Estimated by a model fitted to DFT

| Formula | Functional | Remark | Ideal work of separation (W_sep) [J m⁻²] |
|---|---|---|---|
| orthorhombic YF3(010) on an orthorhombic BaCeO3(001) substrate | ML-predicted r²SCAN+rVV10 | - | 1.25 |
| bct In(001) on an orthorhombic YF3(010) substrate | ML-predicted r²SCAN+rVV10 | this method failed a lab check: work of separation | 0.26 |
| hexagonal Pt2Ge(10-10) on a rhombohedral AlF3(0001) substrate | ML-predicted r²SCAN+rVV10 | this method failed a lab check: work of separation | 0.4 |
| CsCl-type PrMg(110) on a cubic SrHg(110) substrate | ML-predicted r²SCAN+rVV10 | - | 1.57 |